# ML estimates (not simulated directly)

With ML-r2SCAN+rVV10, we obtain for the (001) facet of TiWS4 in Pm a surface energy γ of 0.17 J/m2. Calculations on Rb5CeScSbS7 in Pmn21 with ML-r2SCAN+rVV10 yield an electron effective mass of 3.5 m_0. Calculations on NiAl(110) on CuAlO2(01−12) (delafossite structure) with ML-r2SCAN+rVV10 (remark: this method failed a lab check) yield a work of separation of 1.16 J/m2. Calculations on KInGe4Se8S2 in I-4 with ML-HSE06 yield a predicted Eg of 2.81 eV. With an ML model of the study of a defect (r2SCAN+rVV10, against HSE06's band edges, with one trapped carrier's self-interaction removed), we obtain for As substituting for Se in KPrSe2 in R-3m (remark: further charges may be stable) a defect formation energy E_f (EF at midgap, most favorable chemical potentials) of 1.03 eV. Calculations on PtAu2MoO6 in C2/c with ML-r²SCAN yield an electron effective mass of 1.46 m_0. Calculations on Mg substituting for In in InPS4 in I-4 (in the growth that favours it most) with ML-r2SCAN with HSE06 band edges (remark: further charges may be stable) yield a defect formation energy E^f for a mid-gap Fermi level of 0.17 eV. Calculations on the junction between CaTiO3 and K0.5Na0.5NbO3, strained to SrZr0.75Sn0.25O3 (001) with an ML model of a dielectric-dependent hybrid + SOC (remark: this method failed a lab check) yield a conduction band offset of K0.5Na0.5NbO3 with respect to CaTiO3 of -0.62 eV.